Learned estimates of DFT results for real and hypothetical materials (not simulated directly):

[ML-DFT-r2SCAN] GdSF (gadolinium sulfofluoride) (space group #129): effective mass of electrons = 0.44 m0